Estimated by a model fitted to DFT

## monoclinic HfO2 (P21/c), interstitial H next to interstitial vanadium (V, which isn't a vacancy)
surrogate HSE06 results
binding energy (positive if they attract) (H_i(+1) + vanadium_i(0) → H_i–vanadium_i(+1)): 0.64 eV

## 4H-SiC, substitutional Li on the Si sublattice diffusing with a Si vacancy in charge state +1
ML-predicted r2SCAN results
rate-limiting migration barrier: 4.15 eV

## wurtzite GaN, K on Ga's site next to interstitial F
ML-predicted HSE06 results
remark: shallow levels aren't counted
-1/-2 charge-state transition energy above the VBM: 1.8 eV

## α-Al2O3, Ca at an Al site paired with Sn at an Al site
estimated HSE06 results
Fermi-level-dependent binding energy at the conduction band's bottom: -0.17 eV

## m-ZrO2, Sc_Zr-V_Zr complex
ML-estimated HSE06 results
remark: shallow levels aren't counted
-2/-3 thermodynamic level (from VBM): 2.16 eV

## diamond cubic Si (Fd-3m), In on Si's site next to interstitial vanadium (V, which isn't a vacancy)
ML-HSE results
complex binding energy (energy released on pairing) for In_{Si}⁻¹ + vanadium_{i}⁺² -> (In_{Si}–vanadium_{i})⁺¹: 1.12 eV

## HfZrO4 (Pc), nearest-neighbor pair of an Y atom occupying a Hf site and Cu substituting for Zr, an ordered alloy
ML-predicted HSE06 results
charge-neutral pair binding energy: 1.02 eV